Estimated by a model fitted to DFT

1. cubic In2O3, (Li_i + Zr_In) complex: estimated hybrid DFT (HSE06) binding energy (E_F at midgap, positive = bound) -0.35 eV
2. sphalerite-type CdTe, (F_i + Se_Te) complex: ML-hybrid DFT (HSE06) binding energy (E_F at midgap, positive = bound) 0.11 eV
3. monoclinic HfO2 (space group P2_1/c, No. 14), (N_O + Ag_Hf) complex: estimated hybrid DFT (HSE06) binding energy (neutral pair from neutral constituents, positive = bound) 3.88 eV
4. c-Si, (P_Si + C_Si) complex: estimated hybrid DFT (HSE06) binding energy (E_F at the VBM, positive = bound) -0.57 eV
5. BN (space group F-43m, No. 216), (Sb_B + F_N) complex: ML-estimated hybrid DFT (HSE06) binding energy (E_F at midgap, positive = bound) 1.03 eV
6. 3C-SiC, (H_i + Ga_C) complex: ML-predicted hybrid DFT (HSE06) (remark: shallow levels aren't counted) trap level E_t − E_v (+/0) 0.58 eV
7. hexagonal GaN, (Ni_Ga + B_Ga) complex: ML-hybrid DFT (HSE06) (remark: shallow levels aren't counted) trap level E_t − E_v (+/0) 0.29 eV
8. bulk 2H-MoS2 (space group P6_3/mmc, No. 194), Cu hopping between interstitial positions, q = 0: surrogate DFT (r2SCAN) migration barrier 0.6 eV
9. SrTiO3 (space group I4/mcm), F migration by the interstitial mechanism, tetragonal, charge +1: ML-predicted hybrid DFT (HSE06) migration barrier 2.15 eV
10. ordered Hf0.5Zr0.5O2 (space group Pc, No. 7), (Na_Zr + Be_Hf) complex, chemically ordered alloy: ML-hybrid DFT (HSE06) binding energy ((Be_Hf–Na_Zr)³⁻ from Be_Hf²⁻ + Na_Zr⁻, positive = bound) 0.92 eV
11. β-Ga2O3 (space group C2/m, No. 12), Ge hopping between interstitial positions, q = 0: ML-estimated DFT (r2SCAN) migration barrier 0.61 eV
12. C (space group Fd-3m), Na on C's site next to S on C's site: estimated hybrid DFT (HSE06) (remark: shallow levels aren't counted) trap level E_t − E_v (-/2-) 4.79 eV